According to ML-HSE06 hybrid DFT, Ca$_2$CoPtN$_2$ in Pmmm has an estimated band gap of 0.00 eV.
According to ML-HSE06 hybrid DFT, C$_{24}$H$_{20}$N$_4$O$_4$ in P$\bar{1}$ has an estimated band gap of 3.43 eV.
According to ML-HSE06 hybrid DFT, La$_3$Ti$_6$GaO in P$\bar{4}$2m has an estimated band gap of 0.00 eV.
At the ML-HSE06 hybrid DFT level, NaTi$_7$As$_7$O$_{24}$(SeO$_4$) in P1 shows an estimated band gap of 2.88 eV.
According to ML-HSE06 hybrid DFT, GdSn$_2$TaV$_8$O$_{28}$ in P2$_1$ has an estimated band gap of 4.16 eV.
According to ML-HSE06 hybrid DFT, MgSnSb$_2$ in I4$_1$/amd has an estimated band gap of 0.00 eV.
According to ML-HSEsol, Li$_{16}$In$_{16}$PSe$_{15}$Te$_{15}$At in P1 has an estimated band gap of 2.14 eV.
At the ML-HSE06 hybrid DFT level, AgZnAl$_2$GeSi$_2$BN$_8$ in Pc shows an estimated band gap of 4.17 eV.
According to ML-HSE06 hybrid DFT, Rb$_2$Mg(SO$_4$)$_2$·2H$_2$O in P2$_1$/c has an estimated band gap of 7.31 eV.
According to ML-HSE06 hybrid DFT, C$_2$H$_8$Li$_2$N$_8$O$_8$ in C2/c has an estimated band gap of 3.50 eV.
According to ML-HSE06 hybrid DFT, SrBe$_8$As$_2$Sb$_4$ in Immm has an estimated band gap of 0.37 eV.
According to ML-HSEsol, Mg$_{26}$Cd$_9$SnSe$_{36}$ in P$\bar{4}$m2 has an estimated band gap of 1.34 eV.